# Learned estimates of DFT results for materials that may not exist

amorphous 55BaO–45HfO2 (mol%) by ML-r2SCAN+rVV10 (remark: a learned potential made the glass) => density 6.78 g/cm³
SrV4O9 (111) (P2/c), from the bulk band edges by ML-r2SCAN+U => ionization energy 5.96 eV